These calculated values have been blurred a little, so none is exact

{"compound": "monoclinic HfO2", "system": "In_Hf-Nb_Hf pair", "method": "approximate HSE06", "binding energy (positive if they attract) (In_Hf(0) + Nb_Hf(+1) → In_Hf–Nb_Hf(+1)) [eV]": 0.27}
{"compound": "alpha-Al2O3", "space_group": "R-3c", "system": "C on Al's site next to a vacancy of Al", "method": "approximate HSE06", "+1/0 thermodynamic level (from VBM) [eV]": 1.41}
{"compound": "wurtzite AlN", "space_group": "P63mc", "system": "Ca_Al substitution", "method": "approximate HSE06", "transition level above valence band (0/-1) [eV]": 0.76}
{"compound": "4H-SiC", "system": "Ge occupying one Si site paired with the C interstitial at nearest-neighbour distance", "method": "approximate HSE06", "ε(-1/-2) referenced to the valence band edge [eV]": 2.71}